Bi5BrO10 [Pmma] was studied in ML-r2SCAN, where its predicted gap slope with log volume equals -0.12 eV.
Within ML-r²SCAN+rVV10, La3MnAlS7 [P63] is found to have a predicted gap slope with log volume of 1.09 eV.
Within ML-r²SCAN+U, MnNi2PbF8 [I-4] is found to have a predicted gap slope with log volume of 1.47 eV.
TiMoP2O8 [P-3] was studied in ML-r²SCAN+U, where its predicted gap slope with log volume equals -0.42 eV.
Within ML-r²SCAN+rVV10, CaSr2BaO4 [P2/m] is found to have a predicted gap slope with log volume of 2.02 eV.
Within ML-r2SCAN, Ca3LaNi4O8 [Pmc21] is found to have a predicted gap slope with log volume of 2.13 eV.
Within ML-r2SCAN, TbCN2F [Cmcm] (remark: 4f levels left out) is found to have a predicted gap slope with log volume of 0.89 eV.
Within ML-r2SCAN, NaBa4As3O12 [C2/c] is found to have a predicted gap slope with log volume of -4.44 eV.
K3Na6BAs2P6 [P21/c] was studied in ML-r2SCAN, where its predicted gap slope with log volume equals -0.37 eV.
Within ML-r²SCAN+U, V2Mg9O12 [C2/m] is found to have a predicted gap slope with log volume of 0.91 eV.
Within ML-r²SCAN+rVV10, In5AgTe8 [C2] is found to have a predicted gap slope with log volume of -0.52 eV.
Na4Pt3O8 [R-3m] was studied in ML-r2SCAN, where its predicted gap slope with log volume equals -1.06 eV.